Estimates, from a fitted model

Columns: ML-estimated compressional wave velocity [km/s]; ML-estimated volume per atom [Å³ per atom]; ML-estimated bulk modulus [GPa]; ML-estimated formation enthalpy [eV/atom]
Mg2Si0.39Sn0.6Bi0.0075Zn0.0025 | 5.7 24.0 47 -0.26
Co3Cr2(GeO4)3 | 7.2 10.39 180 -1.91
ScIn(BO<sub>3</sub>)<sub>2</sub> (space group R-3) | 7.8 10.19 160 -2.85
Ta<sub>0.94</sub>Os<sub>0.06</sub>O<sub>0.89</sub>N | 6.4 11.20 290 -1.98
Ti<sub>0.822</sub>Y<sub>0.2475</sub>Yb<sub>0.0245</sub>Al<sub>0.906</sub> | 6.6 18.29 90 -0.42
Li2Fe | 4.71 15.94 31 0.08
Zn<sub>0.74</sub>Fe<sub>0.18</sub>Mg<sub>0.08</sub>Al<sub>1.98</sub>La<sub>0.01</sub>O<sub>4</sub> | 8.8 9.60 210 -3.06
RbZnAg5SeS3 | 3.23 22.0 44 -0.46
Mg<sub>2.99</sub>La<sub>0.01</sub>Sb<sub>2</sub> | 3.88 26.3 38 -0.49
ZrTiFe0.95Cr0.05 | 5.1 16.89 130 -0.18
Sr4ScMoSe8 | 3.80 26.9 46 -1.71
Ta<sub>0.1</sub>Ti<sub>0.82</sub>Al<sub>0.9936</sub>Ga<sub>0.0864</sub> (space group P4/mmm) | 6.9 16.21 110 -0.42
CaBiSeO | 3.64 22.4 55 -1.72
Lu<sub>2</sub>Cr<sub>2</sub>Mo<sub>2</sub>C<sub>5</sub> | 6.1 11.79 200 -0.36
MgFe<sub>2</sub>Bi<sub>4</sub> | 3.06 23.6 59 0.00
LaC | 4.54 21.5 71 -0.42
Hf<sub>0.6</sub>Zr<sub>0.4</sub>B<sub>2</sub> | 8.0 9.96 250 -1.10
PbS<sub>2</sub> (lead(IV) sulfide) | 3.64 23.6 56 -0.36
CdHg<sub>2</sub>Li<sub>4</sub>Se<sub>9</sub>Si<sub>2</sub> | 3.41 24.0 42 -0.79
TiPdSb | 4.64 18.35 110 -0.64
CaCu<sub>2</sub>As<sub>2</sub> (space group I4/mmm) | 4.41 17.73 73 -0.58
Na<sub>2</sub>LiBN<sub>2</sub> (space group I4/mmm) | 6.3 12.44 51 -0.72
SrAg<sub>2</sub>SnS<sub>4</sub> (space group I-42m) | 3.60 23.6 41 -0.86
Bi<sub>0.01</sub>Cd<sub>0.02</sub>Si<sub>0.39</sub>Sn<sub>0.6</sub>Zn<sub>1.98</sub> (space group Fm-3m) | 4.19 19.21 63 -0.01
Ho<sub>2</sub>FeN<sub>4</sub> | 5.7 13.08 150 -1.19
CaSe<sub>2</sub> | 4.39 25.4 51 -1.49
Cs<sub>3</sub>K<sub>6</sub>Si<sub>3</sub>H<sub>18</sub>N<sub>13</sub> | 4.40 13.00 32 -0.57
ErAsS | 4.73 19.93 100 -1.67
NiSnO<sub>2</sub> | 4.26 13.86 55 -1.34
In0.74Te4Sn0.26Bi2 | 2.76 32.8 35 -0.27
Ba0.42Ni4Sb9.28Sn2.72 | 4.19 23.2 78 -0.26
K<sub>2</sub>B<sub>8</sub>O<sub>13</sub> | 5.6 11.49 33 -2.67